Estimates, from a fitted model

For each compound: ML-estimated band-gap energy [eV]; ML-estimated highest optical phonon frequency [cm^-1]; ML-estimated shear modulus [GPa]; ML-estimated volume per atom V₀ [Å³]; ML-estimated bulk modulus [gigapascals]
ordered InSn0.5Si0.5S3 (#43) is 2.1 540 17.1 23.7 31.4
InP0.12Sb0.88 is 0.20 280 23.1 32.9 50
Mg0.96Be0.04O is 7.8 530 128 9.22 164
Hf0.18Zr0.82GeO4 is 5.5 810 94 10.51 235
BaO6PdPt2 is 1.2 660 53 12.99 166
Ag2GeSe4Zn is 1.6 270 16.9 24.4 51
Al1.8Ga0.2Ru is 0.35 440 108 13.89 178
Tm2S1.2O1.8 is 4.3 480 68 16.22 125
CsYZnSe2.6S0.4 is 2.5 290 17.0 29.3 28.3
Cl3O10Se2Y5 is 4.6 770 32.9 16.09 79
Ag0.97Cu0.03AlTe2 is 2.2 320 17.2 29.5 44.7
CdICl is 4.2 210 9.6 30.4 20.1
Al0.27Ga0.73Sb0.24As0.76 (#216) is 1.3 360 41.1 23.9 70
K0.736Cs0.064Fe1.6Se2 is 0.60 300 10.7 24.8 21.1
BrLa4O8P is 5.2 930 43.7 16.38 101
Co0.8Cd0.2Cl2 is 3.8 340 11.1 22.4 23.6
NbS2.32Te0.68 is 0.65 440 26.3 21.0 49.0
N2NiS2 is 1.5 1300 33.5 15.02 46.7
NaO2V2 is 0.73 510 76 10.87 127
AlInS6Sn3 is 1.8 430 17.0 24.5 29.7
Te0.35Sn0.04Se0.65Pb0.96 is 0.19 50 25.2 30.2 47.5
CaHg2MoO6 is 3.1 840 29.3 14.36 78
Fe0.88Cu0.12Cr2S4 is 1.0 380 38.6 17.68 84
P2Te0.3Se2.7 is 2.1 470 10.8 26.4 17.2